Q: What does ML-r2SCAN meta-GGA give for a (110) slab of CaGa3Tc2AsPd2 (P42/mmc, no. 131)?
A: The E_vac − E_F is 3.84 eV.